Estimated by a model fitted to DFT

formula; functional; remark; work of separation [J/m²]
P4₂/nmc HfO₂(001)/Fm-3m Cs₂PbCl₆(110) stack; ML-estimated r2SCAN+rVV10; -; 0.4
P6/mmm ThIr₅(10-10)/Pm-3m CuAu₃(110) stack; ML-estimated r2SCAN+rVV10; -; 3.4
Fm-3m NbC(100)/Ibam Ba₂ZnBi₂(010) stack; ML-estimated r2SCAN+rVV10; this method failed a lab check: work of separation; 0.9
Sb(0001) on B-ended AlB2(0001) (aluminium diboride structure); ML-estimated r2SCAN+rVV10; this method has passed no lab check, and failed one on pairs that react; 0.5
P4₂/mnm MoO₂(101)/I-42d CuInTe₂(110) stack; ML-estimated r2SCAN+rVV10; this method failed a lab check: work of separation; 0.9
I-42d CuPN₂(101)/P6₃mc BeO(11-20) stack; ML-estimated r2SCAN+rVV10; -; 0.9
interface between Sr(001) and quartz-structured SiO₂(0001); ML-estimated r2SCAN+rVV10; this method failed a lab check: a work of adhesion's change between two substrates; 0.3
P63/mmc Pt2B(10-10) on Pm-3m ScAl3(111); ML-estimated r2SCAN+rVV10; -; 3.6
P6₃/mmc AuSn(10-11)/Cmcm CaSO₄(100) stack; ML-estimated r2SCAN+rVV10; this method failed a lab check: work of separation; 0.4
Pnma Ni₂Ge(100)/F-43m BN(110) stack; ML-estimated r2SCAN+rVV10; this method failed a lab check: work of separation; 1.3
R-3m Ba₃P₂O₈(0001)/P-4m2 AlInP₂(100) [zincblende (110)] stack; ML-estimated r2SCAN+rVV10; -; 0.3
Pm-3m NdHg(100)/I-42m Cu₂CdGeSe₄(001) stack; ML-estimated r2SCAN+rVV10; this method failed a lab check: work of separation; 2.5